Estimates, from a fitted model

Columns: ML-estimated Debye temperature [K]; ML-estimated modulus of elasticity [GPa]; ML-estimated enthalpy of formation [eV/atom]
Ce2Pt3Si5, 319 180 -1.00
Mn7Sc3, 410 152 -0.22
AlHoSi, 404 152 -0.64
MgTm4Zn, 202 69 -0.20
CeIn5Pd, 217 92 -0.53
AsNi2Ta, 269 167 -0.48
tetragonal B5CoZr (space group P4/mmm), 789 396 -0.59
LaCuNiP12Ru4, 518 233 -0.63
Cu4PrPt, 268 110 -0.35
CeSb3, 210 85 -0.75
monoclinic EuS2Sn (space group P21/c), 232 62 -1.47
Bi12LaOs4, 168 84 -0.02
BaFe2Mg9, 310 63 0.00
NdFe2Ga2, 298 111 -0.39
Ti3Al0.66Ga0.34, 468 151 -0.29
Cu3GeIr4, 282 210 -0.07
Ga20SeV4, 300 124 -0.21
TiBeNi2, 442 175 -0.36
B4SmTi, 835 417 -0.85
NbRu2Sn, 371 281 -0.40
WNiS4, 272 86 -0.56
PtAuBr3, 112 20.7 -0.31
Nb7Fe3Si8, 535 311 -0.61
As2Fe3O2Sr2, 287 120 -1.42